## Zr3Ta electrode on HfSiO4
ML-r²SCAN results
remark: a learned potential made the glass; this method failed a lab check
metal gate effective work function: 3.95 eV

## OsIn electrode on Al2O3, with 4.5 interfacial O atoms per nm²
ML-r²SCAN results
remark: a learned potential made the glass; this method failed a lab check
metal gate effective work function: 4.75 eV

## HfPd electrode on HfO2
ML-r²SCAN results
remark: a learned potential made the glass; this method failed a lab check
metal gate effective work function: 3.59 eV

## crystalline Ti3HfC4 electrode on ZrO2
ML-r²SCAN results
remark: a learned potential made the glass; this method failed a lab check
metal gate effective work function: 4.65 eV